To the reader: each result here is what a machine-learned model estimates the named functional would give, not a calculation or measurement. Some random noise has been added.

The table lists the estimated r2SCAN work of separation after relaxation for AgMg(110) in contact with CoSi2(111) (fluorite structure) across an interface containing H at 8.2 atoms per nm² (remark: not checked against measurements) as 0.9 J/m2.
The estimated HSE06 functional places the pair binding energy (neutral charge states, negative if unbound) for Si at a site normally held by O next to an extra Mo atom between lattice sites in litharge-type SnO at 1.49 eV.
The estimated HSE06 functional places the binding energy for the Ti-on-W substitution next to Sc at an interstitial site in WSe2 (P63/mmc) (remark: all defects neutral) at about 1.33 eV.
In estimated r2SCAN, the relaxed separation work associated with the Bi(0001)/B-ended aluminium diboride-type ZrB2(0001) interface with Cl impurities at 1.2e15 cm⁻² (remark: not checked against measurements) is 0.75 J/m2.
For a film of Al3Sc(111) on anti-CdI2-type Ta2C(0001) with 0.44 ML of Al at the interface (remark: this method has passed no lab check, and failed one on pairs that react), the relaxed adhesion energy (work per area to split the interface, minimized over which surface keeps the impurity) at the estimated r2SCAN+rVV10 level of theory is 2.5 J/m².
Checked the estimated r2SCAN work of separation (relaxed, with the impurity staying on whichever surface gives the lower energy) for CuAu(101) on Co2Si-type Ni2Si(210) with a sheet density of 6.4e14 B atoms per cm² where the two meet (remark: not checked against measurements) and got about 2.4 J/m2.
The entry for the In(101)/ScB2(10-11) (aluminium diboride structure) junction incorporating a sheet density of 3.6e14 Cl atoms per cm² (remark: this method has passed no lab check, and failed one on pairs that react) records the estimated r2SCAN+rVV10 relaxed work of adhesion as 0.84 J/m².
We report the estimated HSE06 neutral binding energy (referenced to the two isolated neutral defects, positive if pairing is favoured) for a defect pair in SnO (P4/nmm) with Pt substituting for Sn next to a vacancy left by a missing Sn atom as 0.1 eV.
Method: estimated r2SCAN+rVV10; property: relaxed separation work (lower of the values for leaving the impurity on the film or on the substrate); structure: C49-type TiSi2(001) covered first with 1/2 ML of B and then with Ag(111) (remark: this method has passed no lab check, and failed one on pairs that react); value: 1.82 J/m².
Entry for an interstitial B atom at the interface of Si(111) with an overlayer of PdCu3 (remark: an idealized interface): estimated r2SCAN segregation energy (final minus initial energy as the dopant leaves the semiconductor interior for the best interface site) = -2.8 eV.
In the estimated HSE06 description of a pair of adjacent defects in hexagonal La2O3 comprising substitutional Br on the O site and an interstitial Li atom, the defect binding energy (pair and separate parts all uncharged, positive means bound) is -0.6 eV.
Within the estimated HSE06 approximation, the binding energy (neutral pair relative to its separate neutral parts, positive if bound) for Ga at a site normally held by Ge adjacent to interstitial Hf in SiGe, ordered as zinc blende (the real alloy is random) takes the value 1.54 eV.
With estimated r2SCAN, the segregation energy (energy change on moving the dopant from inside the semiconductor to its most stable interface site) for Ga on the Ge sublattice placed at the Hf-on-Ge(001) interface (remark: an idealized interface) is -0.2 eV.
The estimated r2SCAN functional places the segregation energy per atom (most stable interface position minus a position inside the semiconductor) for Te on the Si sublattice placed at the PtZn-on-Si(001) interface (remark: an idealized interface) at about -1.9 eV.
Entry for the Sb-on-Ge substitution immediately neighbouring one Ag atom in an interstitial position in germanium: estimated HSE06 binding energy (energy released when two neutral defects form a neutral pair) = about 0.0 eV.
Result for the W interstitial at the interface of Si(001) with an overlayer of amorphous SiO2 (remark: an idealized interface; a learned potential made the glass), estimated r2SCAN level, segregation energy: 0.4 eV.
In the case of litharge-type PbO(001) covered first with 11.6 atoms/nm² of S and then with Ru(0001) (remark: not checked against measurements), the relaxed separation energy per unit area from estimated r2SCAN is about 0.2 J/m2.
